Estimates for ideal, clean interfaces

| compound | theory | remark | work of separation [J/m^2] |
|---|---|---|---|
| rhombohedral Ni<sub>3</sub>Se<sub>2</sub>(10-11) on tetragonal SnO(001) | ML-predicted r2SCAN+rVV10 | this method failed a lab check: work of separation | 0.57 |
| tetragonal HgCdTe<sub>2</sub>(112) [zincblende (110)] on cubic HfPdSn(100) | ML-predicted r2SCAN+rVV10 | - | 1.42 |
| cubic YIr<sub>2</sub>(111) on zircon-type HfSiO<sub>4</sub>(101) | ML-predicted r2SCAN+rVV10 | this method failed a lab check: work of separation | 2.13 |
| Fddd TiSi2(001) on P63/mmc Tc(0001) | ML-predicted r2SCAN+rVV10 | - | 5.23 |
| antifluorite Ir<sub>2</sub>P(100) on tetragonal Ba<sub>2</sub>CaWO<sub>6</sub>(110) | ML-predicted r2SCAN+rVV10 | this method failed a lab check: work of separation | 2.01 |
| B1 LiH(100) on cubic ZnSe<sub>2</sub>(100) | ML-predicted r2SCAN+rVV10 | - | 0.38 |
| tetragonal Mn<sub>2</sub>Au(110) on tetragonal ZrH<sub>2</sub>(101) | ML-predicted r2SCAN+rVV10 | - | 2.15 |
| fluorite-type PtIn<sub>2</sub>(110) on hexagonal Hf<sub>5</sub>Si<sub>3</sub>(10-10) | ML-predicted r2SCAN+rVV10 | - | 3.07 |
| tetragonal Ca<sub>4</sub>As<sub>2</sub>O(101) on tetragonal K<sub>2</sub>UO<sub>4</sub>(001) | ML-predicted r2SCAN+rVV10 | - | 0.74 |
| P42/mnm CoGa3(001) on Pm-3m NbO(100) | ML-predicted r2SCAN+rVV10 | - | 3.57 |
| cubic Laves phase YRh<sub>2</sub>(110) on anosovite-type Ta<sub>3</sub>N<sub>5</sub>(001) | ML-predicted r2SCAN+rVV10 | this method failed a lab check: work of separation | 2.61 |
| Ni(111) on Pd-ended PdCoO2(0001) (delafossite structure) | ML-predicted r2SCAN+rVV10 | this method has passed no lab check, and failed one on pairs that react | 4.75 |
| NaCl-type TbAs(100) on rhombohedral NiS(02-21) | ML-predicted r2SCAN+rVV10 | - | 1.27 |
| P63/mcm Ta5N6(10-10) on Fm-3m Th(100) | ML-predicted r2SCAN+rVV10 | - | 4.06 |
| 3C-Ag(100) on orthorhombic BaZnOS(010) | ML-predicted r2SCAN+rVV10 | this method failed a lab check: work of separation | 0.74 |
| cubic TiN(100) on orthorhombic Ba<sub>3</sub>P<sub>4</sub>(010) | ML-predicted r2SCAN+rVV10 | this method failed a lab check: work of separation | 0.71 |